Ba9Nb4Fe4Se4S15 (#6) by ML-r²SCAN+rVV10 => magnetisation 0.004 T
Ca2Co2WC2 (#111) by ML-r2SCAN meta-GGA => interband ε2 (5 eV) 6.03
RbTlO (#12) by ML-r²SCAN+rVV10 shifted to the HSE06 gap => refractive index at 589 nm 2.37
Ba3Ca4TeSe9 (#105) by ML-r²SCAN + SOC => r2SCAN gap with the coupling 1.09 eV